Surrogate-model predictions

crystal & space group & case & functional & result \\
\hline
zinc-blende SiGe & F-43m & P on Ge's site next to interstitial N, an ordered alloy & ML-HSE06 & association energy ((P_{Ge}-N_{i})× formed from P_{Ge}• + N_{i}′, isolated defects minus complex) 0.89 eV \\
molybdenite (MoS2) & P6_3/mmc, no. 194 & sodium-for-molybdenum substitution adjacent to an oxygen-for-sulfur substitution & estimated HSE06 & association energy (EF = Ev + Eg/2, isolated defects minus complex) 0.98 eV \\
monoclinic Ga2O3 & - & arsenic-for-oxygen substitution adjacent to a phosphorus-for-gallium substitution & ML-HSE06 & association energy ((As_{O}-P_{Ga})′ formed from As_{O}′ + P_{Ga}×, isolated defects minus complex) 1.03 eV \\
zinc-blende SiC & - & indium-for-carbon substitution adjacent to a carbon-site vacancy & estimated HSE06 & association energy ((In_{C}-V_{C})•• formed from In_{C}× + V_{C}••, isolated defects minus complex) 2.12 eV \\
monoclinic ZrO2 & P21/c & Ti on Zr's site next to interstitial Co & ML-HSE06 & association energy ((Ti_{Zr}-Co_{i})•••• formed from Ti_{Zr}• + Co_{i}•••, isolated defects minus complex) 0.16 eV \\
wurtzite ZnO & P63mc & vacancy of Zn next to interstitial Be & ML-HSE06 & association energy ((V_{Zn}-Be_{i})× formed from V_{Zn}′′ + Be_{i}••, isolated defects minus complex) 4.15 eV \\
rutile TiO2 & P4_2/mnm, no. 136 & lutetium-for-titanium substitution adjacent to interstitial hydrogen & ML-estimated HSE06 & association energy ((Lu_{Ti}-H_{i})× formed from Lu_{Ti}′ + H_{i}•, isolated defects minus complex) 0.02 eV \\
low quartz (SiO2) & - & sulfur-for-oxygen substitution adjacent to a zinc-for-silicon substitution & ML-HSE06 & association energy ((S_{O}-Zn_{Si})′ formed from S_{O}× + Zn_{Si}′, isolated defects minus complex) 2.37 eV \\